A fitted model's guesses for possibly hypothetical materials

Calculations on CrNi8MoPt5 in Cmmm with ML-r2SCAN meta-GGA yield a longitudinal sound speed of 5.05 km/s. Calculations on PdCu4Sm in #216 with ML-r2SCAN meta-GGA yield a longitudinal sound speed of 4.40 km/s.